A fitted model's guesses for materials that may not exist (not calculations):

Within ML-r2SCAN+rVV10 with HSE06 band edges, monolayer BiOI on graphite (remark: this method failed a lab check) is found to have a φ$_{Bn}$ of -0.15 eV.
a TaSe$_{2}$ contact to 1L-PdSe$_{2}$ was studied in ML-r2SCAN+rVV10 with HSE06 band edges (remark: this method failed a lab check), where its φ$_{Bn}$ equals 1.67 eV.
a Nb (110) contact to 1L-ZrSe$_{3}$ was studied in ML-r2SCAN+rVV10 with HSE06 band edges (remark: this method failed a lab check), where its φ$_{Bn}$ equals 0.06 eV.
a ZrSiTe contact to 1L-GaS was studied in ML-r2SCAN+rVV10 with HSE06 band edges (remark: this method failed a lab check), where its φ$_{Bn}$ equals 1.33 eV.